Properties predicted by machine learning for possibly hypothetical materials (not simulated directly):

formula, space group, case, method, remark, result
Cs3YBiSb, Pccm, point defect Mg_Y, ML-r²SCAN+rVV10 with HSE06 band edges, further charges may be stable, (-1/0) CTL above the VBM 0.5 eV
Ru, P6_3/mmc, dilute Zr impurity, ML-r2SCAN, -, heat of solution with respect to the pure elemental solute -0.3 eV
potassium magnesium fluoride (100)/hafnium nitride (100) stack, -, -, ML-r²SCAN+rVV10, this method failed a lab check, ideal work of separation (W_sep) 1.1 J/m2
molybdenum(110)/antimony trioxide (100), -, -, ML-r²SCAN+rVV10 with HSE06 band edges, -, Ec − EF at the interface 1.1 eV
Ba2LaAlO5, I4/mcm, (3 1 2) surface, ML-r2SCAN, -, ionization potential 3.9 eV
amorphous La35Si9Zn17Se39, -, -, ML-r²SCAN+rVV10, a learned potential made the glass, per-atom formation energy -1.4 eV per atom
LiN2, P6_3/mmc, "point defect V_N×, N-rich", ML-r2SCAN, -, defect formation enthalpy ΔHf 1.0 eV
Li2YLuTl4As4, R3m, -, ML-r²SCAN+rVV10, -, hole effective mass 0.26 m_e
SrCa2P2, P-3m1, point defect Li_Ca, ML-r²SCAN+rVV10 with HSE06 band edges, further charges may be stable, (-1/0) CTL above the VBM 0.4 eV
Ba6TiCo4WO18, P-1, at 300 K, ML-r²SCAN+U, -, κL (isotopically pure) 2.9 W/m-K
tantalum diboride deposited on Ga2AsP(110), -, -, ML-r2SCAN, -, areal energy density of the interface 1.2 J/m2
BaBe2TeO6, C2/c, "Ba vacancy migration, ion charge: 2, path: the easiest", ML-r²SCAN on a learned potential's paths, -, barrier height for migration 1.9 eV
crystalline Zr3MoC4 on amorphous SiO2, -, -, ML-r2SCAN, a learned potential made the glass, unrelaxed interfacial separation energy per unit area 1.1 J/m2
LiSn4Se8, C2/m, (1 0 0) surface, ML-r2SCAN, -, vacuum work function 5.1 eV
CaAl3SiP5, Cmce, -, ML-r2SCAN, -, ε_elec from r2SCAN 8
Cr2As2HAuS2, P21, -, ML-r²SCAN+rVV10, -, static dielectric constant κ 16
SrY3Ir, P2_1/m, -, ML-r2SCAN, -, predicted band gap Eg 0.0 eV
"non-crystalline Te-Se-Ge (19 at.% Se and 18 at.% Ge, balance Te)", -, -, ML-r2SCAN, a learned potential made the glass, static relative permittivity εr 23
non-crystalline aluminum silicon strontium oxide (Al0.6Si0.32Sr0.08O1.62), -, -, ML-r²SCAN+rVV10, a learned potential made the glass, density (d) 2.9 g cm⁻³
InTi4N3, Cmmm, -, ML-PBEsol, -, elastic shear modulus 123 GPa
dizirconium silicide (211)/monoclinic gallium oxide (100) stack, -, -, ML-r²SCAN+rVV10, this method failed a lab check, ideal work of separation (W_sep) 1.7 J/m2
non-crystalline yttrium magnesium silicon oxide (Y0.57Mg0.24Si0.19O1.475), -, -, ML-r2SCAN, a learned potential made the glass, predicted band gap including tail states 4.2 eV
GaTe, P63/mmc, N on Te's site, ML-r²SCAN+rVV10 with HSE06 band edges, further charges may be stable, (-1/0) CTL above the VBM 0.0 eV
In7ZnCl12, R3, -, ML-HSE06, -, predicted band gap Eg 1.9 eV
RhIn6Ge2, Cmme, (2 0 1) surface, ML-r2SCAN, -, DFT-r2SCAN H2O adsorption energy -0.4 eV
TaMoAs4, Cm, -, ML-r2SCAN, -, plasma energy 2.6 eV
Al4GeS4, F-43m, -, ML-r2SCAN, without LO-TO splitting, top zone-centre optical mode 472 1/cm
Ba3Sn, P6_3/m, -, ML-OFR2, -, elastic shear modulus 9 GPa
palladium(001)/molybdenum dioxide (100), -, -, ML-r²SCAN+rVV10, this method failed a lab check, separation work 1.8 J/m2
non-crystalline Ge-Ti-Hf-Te-O (cation ratio Ge:Ti:Hf:Te = 58:28:8:6), -, -, ML-r2SCAN, a learned potential made the glass, static relative permittivity εr 10
Pd2B deposited on germanium(110), -, -, ML-r²SCAN with HSE06 band edges, this method failed a lab check, Ec − EF at the interface 0.6 eV
indium(101)/hafnium germanate (112), -, -, ML-r²SCAN+rVV10 with HSE06 band edges, -, Ec − EF at the interface 2.7 eV